Predictions of a model fitted to DFT for materials that may not exist (not calculations):

| formula | symmetry | theory | remark | result |
|---|---|---|---|---|
| orthorhombic Zn2Ca3Si2 | No. 71 | ML-r²SCAN | - | room-temperature resistivity 57 uOhm cm |
| amorphous Al45Y37Hf18 oxynitride with 31% N | - | ML-r2SCAN with HSE06's shift | a learned potential made the glass; this method failed a lab check | predicted Tauc gap energy E_T 4.02 eV |
| CuZn(110) contact to 1L-PtSe2 | - | ML-r2SCAN+rVV10 with HSE06 band edges | this method failed a lab check | n-type SBH 0.89 eV |
| ZrC(100) contact to 1L-WSe2 | - | ML-r2SCAN+rVV10 | - | unrelaxed work of separation W_sep 0.49 J/m^2 |
| monoclinic VKCsS3 | No. 12 | ML-r2SCAN+rVV10 | - | predicted E_gap 0.82 eV |
| rhombohedral GaCd2AgSe2Te2 | No. 160 | ML-r2SCAN+rVV10 | - | predicted E_gap 0.00 eV |
| a-Zr0.6La0.4O1.1N0.47 on 4H-SiC | - | ML-r2SCAN with hybrid band edges | a learned potential made the glass; this method failed a lab check | CBO (insulator relative to the semiconductor) -0.10 eV |
| orthorhombic Zn5PtZr6 | No. 71 | ML-r²SCAN | - | shear modulus G 39.5 GPa |